Machine-learning estimates, not calculations

With estimated r2SCAN+rVV10, we obtain for the triclinic HfZrO4 (001) [baddeleyite (001)]/tetragonal RbAlF4 (001) interface a work of interfacial separation of 0.2 J m-2. With estimated r2SCAN+rVV10, we obtain for Cmce Ga(100) on Cmcm SrSn(010) a work of interfacial separation of 1.1 J m-2. With estimated r2SCAN+rVV10, we obtain for the δ-NbN (100)/tetragonal TiAlN2 (001) [rock salt (100)] interface a work of interfacial separation of 1.5 J m-2. Calculations on the MAX-phase Ti2AlN (0001)/cubic SrSe (100) interface with estimated r2SCAN+rVV10 (remark: this method failed a lab check: work of separation) yield a work of interfacial separation of 1.3 J m-2. Calculations on the tetragonal Ta2Si (101)/orthorhombic PbZrO3 (100) interface with estimated r2SCAN+rVV10 (remark: this method failed a lab check: work of separation) yield a work of interfacial separation of 1.4 J m-2. With estimated r2SCAN+rVV10, we obtain for P63/mcm Y5Si3(10-10) on P63/mmc Nb2AlC(0001) a work of interfacial separation of 3.8 J m-2. Calculations on the tetragonal PdHg (110)/orthorhombic Ru5Si3 (010) interface with estimated r2SCAN+rVV10 yield a work of interfacial separation of 2.7 J m-2. Calculations on the orthorhombic ZrGe2 (010)/rhombohedral LaAlO3 (01-12) interface with estimated r2SCAN+rVV10 (remark: this method failed a lab check: work of separation) yield a work of interfacial separation of 1.6 J m-2. Calculations on the pyrite-type PdSb2 (111)/body-centered tetragonal In (101) interface with estimated r2SCAN+rVV10 yield a work of interfacial separation of 2 J m-2. With estimated r2SCAN+rVV10, we obtain for the orthorhombic PtGe2 (110)/hexagonal Pt2B (10-10) interface a work of interfacial separation of 2.2 J m-2. Calculations on the tetragonal V5Si3 (101)/rhombohedral Ni3Se2 (11-20) interface with estimated r2SCAN+rVV10 yield a work of interfacial separation of 4.2 J m-2. With estimated r2SCAN+rVV10, we obtain for F-43m CdS(110) on F-43m LiAlGe(110) a work of interfacial separation of 1.6 J m-2. Calculations on the cubic SrHg (110)/cubic TaN (100) interface with estimated r2SCAN+rVV10 yield a work of interfacial separation of 1.3 J m-2. Calculations on Fd-3m LaPt2(100) on P-43m Cu3NbSe4(100) with estimated r2SCAN+rVV10 (remark: this method failed a lab check: work of separation) yield a work of interfacial separation of 1.8 J m-2. Calculations on P-3m1 Tm2O2S(0001) on P3121 GaPO4(0001) with estimated r2SCAN+rVV10 yield a work of interfacial separation of 1.5 J m-2. With estimated r2SCAN+rVV10, we obtain for Fd-3m LaMg2(100) on P6/mmm TaB2(10-12) a work of interfacial separation of 3.5 J m-2. With estimated r2SCAN+rVV10, we obtain for R-3m Bi2Te2S(0001) on R-3m Bi2Te2Se(0001) a work of interfacial separation of 0.3 J m-2. With estimated r2SCAN+rVV10, we obtain for the cubic Ir (100)/CsCl-type TmTl (111) interface a work of interfacial separation of 4.1 J m-2. Calculations on the rhombohedral KYS2 (10-14)/monoclinic As2Se3 (010) interface with estimated r2SCAN+rVV10 yield a work of interfacial separation of 0.4 J m-2. Calculations on the fluorite-type NiSi2 (111)/cubic NbC (100) interface with estimated r2SCAN+rVV10 yield a work of interfacial separation of 2.1 J m-2. Calculations on the CdSb-type ZnAs (100)/rhombohedral RbSmO2 (10-14) interface with estimated r2SCAN+rVV10 yield a work of interfacial separation of 0.7 J m-2. With estimated r2SCAN+rVV10, we obtain for the tetragonal CoGa3 (100)/hexagonal CuS (0001) interface a work of interfacial separation of 1.5 J m-2. Calculations on Fddd TiGe2(111) on R-3c Ni3C(11-23) with estimated r2SCAN+rVV10 yield a work of interfacial separation of 3.5 J m-2. With estimated r2SCAN+rVV10, we obtain for Fm-3m Ca(100) on R-3m NaErS2(10-14) (remark: this method failed a lab check: work of separation) a work of interfacial separation of 1.2 J m-2.